At the ML-r2SCAN+rVV10 level, AgCd2GaSe4 (No. 121) shows a gravimetric heat capacity at constant volume (298 K) of 0.267 J g⁻¹ K⁻¹.
According to ML-r²SCAN, Pr3YSc4O12 (Pm) has a gravimetric heat capacity at constant volume (298 K) of 0.455 J g⁻¹ K⁻¹.
At the ML-r2SCAN+rVV10 level, Ba2HgPSb (No. 82) shows a gravimetric heat capacity at constant volume (298 K) of 0.193 J g⁻¹ K⁻¹.
At the ML-r²SCAN level, C9La (No. 141) shows a gravimetric heat capacity at constant volume (298 K) of 0.504 J g⁻¹ K⁻¹.
At the ML-r²SCAN level, Tl2MgRh3F12 (R-3m) shows a gravimetric heat capacity at constant volume (298 K) of 0.396 J g⁻¹ K⁻¹.
According to ML-r²SCAN, CuGaHfS3 (No. 63) has a gravimetric heat capacity at constant volume (298 K) of 0.337 J g⁻¹ K⁻¹.
At the ML-r²SCAN level, CrGaO2 (No. 166) shows a gravimetric heat capacity at constant volume (298 K) of 0.510 J g⁻¹ K⁻¹.
According to ML-r²SCAN, AlMg6S7Te2Y (No. 160) has a gravimetric heat capacity at constant volume (298 K) of 0.516 J g⁻¹ K⁻¹.
At the ML-r2SCAN+rVV10 level, BaLi2S3SiTe (No. 1) shows a gravimetric heat capacity at constant volume (298 K) of 0.441 J g⁻¹ K⁻¹.
At the ML-r²SCAN level, AlLi2NaO3 (No. 67) shows a gravimetric heat capacity at constant volume (298 K) of 1.11 J g⁻¹ K⁻¹.
At the ML-r2SCAN+rVV10 level, GdInS6Sr3 (No. 167) shows a gravimetric heat capacity at constant volume (298 K) of 0.353 J g⁻¹ K⁻¹.
At the ML-r²SCAN level, Rh2Si2Y (No. 139) shows a gravimetric heat capacity at constant volume (298 K) of 0.315 J g⁻¹ K⁻¹.
According to ML-r²SCAN, Ca2O6RhSb (No. 1) has a gravimetric heat capacity at constant volume (298 K) of 0.485 J g⁻¹ K⁻¹.
According to ML-r²SCAN, Mg39Sr7Zn11 (No. 137) has a gravimetric heat capacity at constant volume (298 K) of 0.589 J g⁻¹ K⁻¹.
At the ML-r2SCAN+rVV10 level, B8H4CuN4NiS4 (P42/mmc) shows a gravimetric heat capacity at constant volume (298 K) of 0.704 J g⁻¹ K⁻¹.
At the ML-r2SCAN+U level, MnO4Zr (No. 12) shows a gravimetric heat capacity at constant volume (298 K) of 0.520 J g⁻¹ K⁻¹.
At the ML-r²SCAN level, Ca2O8Zr3 (No. 12) shows a gravimetric heat capacity at constant volume (298 K) of 0.527 J g⁻¹ K⁻¹.
According to ML-r²SCAN, AlAuS2 (No. 9) has a gravimetric heat capacity at constant volume (298 K) of 0.301 J g⁻¹ K⁻¹.
At the ML-r²SCAN level, Ba2Hf3O8 (No. 12) shows a gravimetric heat capacity at constant volume (298 K) of 0.279 J g⁻¹ K⁻¹.
At the ML-r²SCAN level, Ca9O16PdSr5 (No. 167) shows a gravimetric heat capacity at constant volume (298 K) of 0.561 J g⁻¹ K⁻¹.
According to ML-r²SCAN, Mg4Pt2Y5 (No. 55) has a gravimetric heat capacity at constant volume (298 K) of 0.283 J g⁻¹ K⁻¹.
According to ML-r2SCAN+rVV10, AgGe2S6Sc (No. 163) has a gravimetric heat capacity at constant volume (298 K) of 0.457 J g⁻¹ K⁻¹.
According to ML-r2SCAN+rVV10, As3Ga2In (No. 9) has a gravimetric heat capacity at constant volume (298 K) of 0.293 J g⁻¹ K⁻¹.
At the ML-r²SCAN level, YNb5O12 (R-3m) shows a gravimetric heat capacity at constant volume (298 K) of 0.459 J g⁻¹ K⁻¹.